{"compound": "Nd3PrCl4O4", "space_group": "P4/nmm, no. 129", "system": "antisite oxygen on the chlorine sublattice", "method": "ML-DD-RSH-CAM", "remark": "further charges may be stable; 4f levels left out", "transition level above valence band (+1/0) [eV]": 2.55}
{"compound": "Be2SiSnAs4", "space_group": "P63, no. 173", "system": "missing arsenic atom", "method": "ML-DD-RSH-CAM", "remark": "further charges may be stable", "transition level above valence band (+1/0) [eV]": 0.52}
{"compound": "orthorhombic AlAgO2", "system": "substitutional fluorine impurity at the oxygen site", "method": "ML-DD-RSH-CAM", "remark": "further charges may be stable", "transition level above valence band (+1/0) [eV]": 3.61}
{"compound": "In4P2Te2Se", "space_group": "Imm2, no. 44", "system": "antisite selenium on the indium sublattice", "method": "ML-r2SCAN+rVV10 with HSE06 band edges", "remark": "further charges may be stable", "transition level above valence band (+1/0) [eV]": 0.26}
{"compound": "Lu2Se6O21", "space_group": "P-1, no. 2", "system": "missing oxygen atom", "method": "ML-r2SCAN with HSE06 band edges", "remark": "further charges may be stable", "transition level above valence band (+1/0) [eV]": 1.40}
{"compound": "Pb8MgCaS10", "space_group": "C2/m, no. 12", "system": "substitutional aluminum impurity at the magnesium site", "method": "ML-hybrid DFT (HSE06)", "remark": "further charges may be stable", "transition level above valence band (+1/0) [eV]": 1.08}
{"compound": "NaSi2P3", "space_group": "Pna21", "system": "Pm on Na's site", "method": "ML-r2SCAN with HSE06 band edges", "remark": "further charges may be stable; 4f levels left out", "transition level above valence band (+1/0) [eV]": 1.63}
{"compound": "CrO3", "space_group": "Ama2, no. 40", "system": "substitutional phosphorus impurity at the chromium site", "method": "ML-hybrid DFT (HSE06)", "remark": "further charges may be stable", "transition level above valence band (+1/0) [eV]": 1.35}
{"compound": "PtS2", "space_group": "R-3m, no. 166", "system": "substitutional bromine impurity at the sulfur site", "method": "ML-r2SCAN+rVV10 with HSE06 band edges", "remark": "further charges may be stable", "transition level above valence band (+1/0) [eV]": 1.30}
{"compound": "In3BiS4", "space_group": "Cc, no. 9", "system": "substitutional fluorine impurity at the sulfur site", "method": "ML-hybrid DFT (HSE06)", "remark": "further charges may be stable", "transition level above valence band (+1/0) [eV]": 1.19}
{"compound": "RhSb2", "space_group": "P21/c", "system": "interstitial H", "method": "ML-hybrid DFT (HSE06)", "remark": "further charges may be stable", "transition level above valence band (+1/0) [eV]": 0.14}
{"compound": "YF3", "space_group": "P-3c1, no. 165", "system": "substitutional zirconium impurity at the yttrium site", "method": "ML-hybrid DFT (HSE06)", "remark": "further charges may be stable", "transition level above valence band (+1/0) [eV]": 7.44}
{"compound": "HgCdSeS", "space_group": "R3m", "system": "F on S's site", "method": "ML-hybrid DFT (HSE06)", "remark": "further charges may be stable", "transition level above valence band (+1/0) [eV]": 0.67}
{"compound": "AlSiP3", "space_group": "Pnma", "system": "Te on P's site", "method": "ML-hybrid DFT (HSE06)", "remark": "further charges may be stable", "transition level above valence band (+1/0) [eV]": 0.80}
{"compound": "Zn2MgO3", "space_group": "Imm2, no. 44", "system": "substitutional tantalum impurity at the magnesium site", "method": "ML-hybrid DFT (HSE06)", "remark": "further charges may be stable", "transition level above valence band (+1/0) [eV]": 3.23}
{"compound": "AgNa2PS4", "space_group": "I-4, no. 82", "system": "missing sulfur atom", "method": "ML-hybrid DFT (HSE06)", "remark": "further charges may be stable", "transition level above valence band (+1/0) [eV]": 0.64}
{"compound": "SnMgN2", "space_group": "I-42d, no. 122", "system": "interstitial hydrogen atom", "method": "ML-DD-RSH-CAM", "remark": "further charges may be stable", "transition level above valence band (+1/0) [eV]": 2.55}
{"compound": "InMg2PN4", "space_group": "Pmn21, no. 31", "system": "substitutional carbon impurity at the nitrogen site", "method": "ML-r2SCAN with HSE06 band edges", "remark": "further charges may be stable", "transition level above valence band (+1/0) [eV]": 0.65}
{"compound": "AlSiSe3", "space_group": "P-31m", "system": "Br on Se's site", "method": "ML-hybrid DFT (HSE06)", "remark": "further charges may be stable", "transition level above valence band (+1/0) [eV]": 2.11}
{"compound": "Ga2ZnTe4", "space_group": "P-42m, no. 111", "system": "substitutional bromine impurity at the tellurium site", "method": "ML-hybrid DFT (HSE06)", "remark": "further charges may be stable", "transition level above valence band (+1/0) [eV]": 1.35}
{"compound": "BiF3", "space_group": "P-3c1", "system": "interstitial F", "method": "ML-hybrid DFT (HSE06)", "remark": "further charges may be stable", "transition level above valence band (+1/0) [eV]": 0.87}
{"compound": "Be2SrN2", "space_group": "I4/mcm, no. 140", "system": "native strontium interstitial", "method": "ML-hybrid DFT (HSE06)", "remark": "further charges may be stable", "transition level above valence band (+1/0) [eV]": 3.01}
{"compound": "ZrTiO4", "space_group": "P21, no. 4", "system": "substitutional fluorine impurity at the oxygen site", "method": "ML-hybrid DFT (HSE06)", "remark": "further charges may be stable", "transition level above valence band (+1/0) [eV]": 3.68}
{"compound": "Bi4Au3Y3", "space_group": "I-43d, no. 220", "system": "substitutional zirconium impurity at the yttrium site", "method": "ML-DD-RSH-CAM", "remark": "further charges may be stable", "transition level above valence band (+1/0) [eV]": 0.67}
{"compound": "As2S3", "space_group": "P21/c, no. 14", "system": "substitutional selenium impurity at the arsenic site", "method": "ML-hybrid DFT (HSE06)", "remark": "further charges may be stable", "transition level above valence band (+1/0) [eV]": 1.35}
{"compound": "MgGe2O5", "space_group": "P-1, no. 2", "system": "substitutional chromium impurity at the magnesium site", "method": "ML-r2SCAN with HSE06 band edges", "remark": "further charges may be stable", "transition level above valence band (+1/0) [eV]": 3.86}
{"compound": "CdBeSi2P4", "space_group": "I-4, no. 82", "system": "substitutional aluminum impurity at the beryllium site", "method": "ML-DD-RSH-CAM", "remark": "further charges may be stable", "transition level above valence band (+1/0) [eV]": 2.06}
{"compound": "Sn2IrRhTi2", "space_group": "Pm, no. 6", "system": "missing tin atom", "method": "ML-hybrid DFT (HSE06)", "remark": "further charges may be stable", "transition level above valence band (+1/0) [eV]": 0.45}
{"compound": "BaGeF6", "space_group": "R-3m, no. 166", "system": "native fluorine interstitial", "method": "ML-r2SCAN with HSE06 band edges", "remark": "further charges may be stable", "transition level above valence band (+1/0) [eV]": 1.20}
{"compound": "NbLaNaKO5", "space_group": "P4/nmm, no. 129", "system": "substitutional gallium impurity at the oxygen site", "method": "ML-r2SCAN with HSE06 band edges", "remark": "further charges may be stable", "transition level above valence band (+1/0) [eV]": 3.38}
{"compound": "Ga3In3Al2As4P4", "space_group": "P-1, no. 2", "system": "antisite arsenic on the gallium sublattice", "method": "ML-r2SCAN with HSE06 band edges", "remark": "further charges may be stable", "transition level above valence band (+1/0) [eV]": 0.89}
{"compound": "BiSnCs5P2", "space_group": "P63mc, no. 186", "system": "substitutional silicon impurity at the phosphorus site", "method": "ML-hybrid DFT (HSE06)", "remark": "further charges may be stable", "transition level above valence band (+1/0) [eV]": 0.20}